| Crystal | Symmetry | Case | Functional | Remark | Result |
|---|---|---|---|---|---|
| Ca12In9Pd6Ru2Rh14 | P-42m | - | ML-r²SCAN | - | plasma energy 2.88 eV |
| amorphous La0.9Be0.1O1.45 on monolayer MoTe2 | - | - | ML-r2SCAN with hybrid band edges | a learned potential made the glass; this method failed a lab check | conduction band offset of the insulator with respect to the semiconductor 3.24 eV |
| Sr4CaO5 | I4/m | Li on Sr's site, in the growth that favours it most | ML-r2SCAN with HSE06 band edges | further charges may be stable | formation energy with the Fermi level at midgap 0.13 eV |
| BiSmGaAlO6 | Pc | (010) surface | ML-r²SCAN | 4f levels left out | valence band maximum below the vacuum level 6.03 eV |
| amorphous C62B20Si7N11 at 2.921 g/cm³ | - | - | ML-r2SCAN+rVV10 | a learned potential made the glass | elastic modulus (E) 436 GPa |
| rhombohedral CdSe | R3m | - | ML-HSE06 | - | estimated band-gap energy 1.56 eV |
| tetragonal CaFe2Al2B | P4/mmm | - | ML-r²SCAN | - | r2SCAN plasma frequency 2.65 eV |
| Pd | - | Pt at infinite dilution | ML-r²SCAN | - | ΔH_sol (elemental solute reference) -0.10 eV |
| triclinic Ba5CrGa2Si2Rh | P1 | - | ML-r²SCAN | - | formation energy from the elements -0.42 eV atom⁻¹ |
| monoclinic Pa3Nb3Zn4Co2O18 | P21 | - | ML-r2SCAN+U | - | average electron effective mass 10.1 m0 |
| monoclinic CaGa2O4 | P21/m | - | ML-r²SCAN | - | B0 153 GPa |
| Hf3Bi/a-Al2O3, with 2 interfacial O atoms per nm² | - | - | ML-r²SCAN | a learned potential made the glass | work of separation W_sep without relaxation 2.31 J m-2 |
| monoclinic CaEuFeMoO6 | Pc | - | ML-HSE06, on the structure from r2SCAN+U | - | electronic contribution to the dielectric constant 7.55 |
| orthorhombic Fe4TeS3 | Amm2 | - | ML-r2SCAN+rVV10 | without LO-TO splitting | highest optical phonon frequency at Γ 348 cm-1 |
| tetragonal PbMgGeS4 | I-4 | - | ML-r²SCAN | without LO-TO splitting | highest optical phonon frequency at Γ 401 cm-1 |
| rhombohedral Sc4Rh2PtCr | R-3m | - | ML-r²SCAN | - | formation energy from the elements -0.86 eV atom⁻¹ |
| Ir3Ba/a-SiO2 | - | - | ML-r²SCAN | a learned potential made the glass | work of separation W_sep without relaxation 1.35 J m-2 |
| stack with a mixed oxide of aluminum (75%) and phosphorus (25%) between amorphous SiO2 and amorphous HfO2 | - | - | ML-r²SCAN | a learned potential made the glass; this method failed a lab check; the HfO2 is largely crystalline | threshold voltage shift ΔVth 0.055 V |
| BePt/a-HfSiO4 | - | - | ML-r²SCAN | a learned potential made the glass | work of separation W_sep without relaxation 1.66 J m-2 |
| Ga15Bi3Se19 | C2/m | - | ML-r²SCAN | - | B0 18.6 GPa |
| rhombohedral AgPbF3(11-20) surface | R3c | - | ML-r²SCAN | - | surface energy 0.33 J m-2 |
| monoclinic C5H5N3O(0 0 1) surface | P21/c | from the bulk band edges | ML-r²SCAN | - | valence band maximum below the vacuum level 6.18 eV |
| cubic Ba2CaTeO6(1 1 1) surface | Fm-3m | from the bulk band edges | ML-r²SCAN | - | valence band maximum below the vacuum level 3.40 eV |
| triclinic Nd3Al9InNiTe15S7 | P-1 | T = 300 K | ML-r²SCAN | - | κL (isotopically pure) 0.89 W/(m·K) |
| NaAg3Ge2Au4I6Cl6 | P-1 | - | ML-HSE06 | - | estimated band-gap energy 2.51 eV |
| monoclinic Bi3S4Br(2 0 1) surface | C2/m | - | ML-r2SCAN+rVV10 | - | surface energy 0.29 J m-2 |
| orthorhombic BaTaO2N | Pmc21 | - | ML-DD-r2SCANH with spin-orbit coupling | - | estimated band-gap energy 2.68 eV |
| PdSe2O5 | C2/c | Gd on Pd's site | ML-r2SCAN+rVV10 with HSE06 band edges | further charges may be stable; 4f levels left out | (0/+1) defect level above the top of the valence band 1.96 eV |
| Al(111) contact to 1L-MoTe2 | - | - | ML-r2SCAN+rVV10 with HSE06 band edges | this method failed a lab check | Schottky barrier height for electrons 0.45 eV |
| monoclinic TiCo6Mn5(1 0 -1) surface | P2/m | - | ML-RPBE | - | E_ads(H) from RPBE -0.65 eV |
| trigonal Ca2Ti7O16(2-1-11) surface | P-31m | - | ML-r²SCAN | - | valence band maximum below the vacuum level 7.25 eV |
| hexagonal Ca9ReO9 | P63mc | - | ML-r²SCAN | - | estimated band-gap energy 0.39 eV |